crystal	symmetry	system	method	surface energy per unit area [J/m^2]
HfNb<sub>2</sub>S<sub>6</sub>(20-1) surface	C2/m, monoclinic	-	ML-r2SCAN+D4	0.2
Tb6InSi2	Immm	(105) surface	ML-DFT-r2SCAN	1.2
Fe4Ni5Zn	Pmmm	(013) surface	ML-DFT-r2SCAN	2.2
BiInS<sub>3</sub>(210) surface	Pnma, orthorhombic	-	ML-r2SCAN+D4	0.4
Ca5Bi2O2	Cc	(101) surface	ML-DFT-r2SCAN	0.7
Hf3Fe2Au	P4/mmm	(110) surface	ML-DFT-r2SCAN	1.9
S<sub>3</sub>Sr<sub>4</sub>(411) surface	I-43d, cubic	-	ML-DFT-r2SCAN	0.5
YRh2B2	Fddd	(110) surface	ML-DFT-r2SCAN	1.7
GeLaO5P	Pna21	(100) face	ML-DFT-r2SCAN	0.5
Al<sub>2</sub>MgPo<sub>4</sub>(110) surface	I-4, tetragonal	-	ML-r2SCAN+rVV10	0.5
GdPd<sub>2</sub>Si<sub>2</sub>(211) surface	I4/mmm, tetragonal	-	ML-DFT-r2SCAN	1.5
Ag<sub>4</sub>GaGe<sub>3</sub>(112) surface	Pmmm, orthorhombic	-	ML-DFT-r2SCAN	0.5